Q: What does ML-DFT-HSE06 give for triclinic AlGa$_{2}$La$_{3}$O$_{9}$ in P$\bar{1}$?
A: The predicted energy band gap is 5.52 eV.

Task: estimate the ML-DFT-HSE06 result for Mg₂MnWN₄ in P2₁.
Answer: predicted energy band gap 2.93 eV

Q: What does ML-HSEsol give for orthorhombic WCu$_{4}$Li$_{2}$Na$_{4}$Te$_{7}$ in C222$_{1}$?
A: The predicted energy band gap is 0.96 eV.

Task: estimate the ML-DFT-HSE06 result for KLaSiO4 in R-3m.
Answer: predicted energy band gap 6.06 eV

Task: estimate the ML-DFT-HSE06 result for monoclinic WIrHgCa$_{2}$Ba$_{2}$O$_{11}$ in P2$_{1}$.
Answer: predicted energy band gap 2.11 eV

Task: estimate the ML-DFT-HSE06 result for triclinic W$_{2}$Nb$_{3}$Ta$_{8}$ in P$\bar{1}$.
Answer: predicted energy band gap 0.00 eV

Q: What does ML-DFT-HSE06 give for orthorhombic Nb$_{3}$Mn$_{2}$Zr$_{3}$Sb$_{4}$P$_{4}$ in Immm?
A: The predicted energy band gap is 0.00 eV.

Task: estimate the ML-DFT-HSE06 result for orthorhombic SrPoSe$_{3}$ in Pnma.
Answer: predicted energy band gap 1.33 eV